A fitted model's guesses (not simulated directly)

At the ML-r²SCAN+rVV10 level, the Sr3GeO (100)/barium hexafluorotitanate (10-10) interface shows a shortest distance across of 2.4 Å. According to ML-r²SCAN+rVV10 with HSE06 band edges, tin dioxide (110)/barium stannate (100) has a conduction offset (film less substrate) of -0.3 eV.